According to ML-r2SCAN, tetragonal Ni2RhPdSi2 (#99) has an interband ε2 (3 eV) of 14.8.
At the ML-r2SCAN level, Pb2NaRuO6 (Pmmn) shows a states at Fermi level of 0.198 per eV per atom.
According to ML-r2SCAN, triclinic Ca2AsN3 (#2) has a vibrational free energy (200 K) of 56.5 meV/atom.
According to ML-r²SCAN+rVV10, orthorhombic AgF (#57) has a vibrational free energy (600 K) of -179 meV/atom.
At the ML-r²SCAN+rVV10 level, a-Ti0.53Nb0.34Ge0.13Ox (remark: a learned potential made the glass) shows a mean coordination of the cations of 5.40.
According to ML-r²SCAN+rVV10, orthorhombic CBr3N5 (#19) has a hole density of states mass of 7.9 m_e.
At the ML-r2SCAN level, triclinic Ni2ZrTe4 (#2) shows a cohesive energy of 3.97 eV/atom.
According to ML-r2SCAN, tetragonal C11H9NO4 (#122) has a transverse sound speed of 2.07 km/s.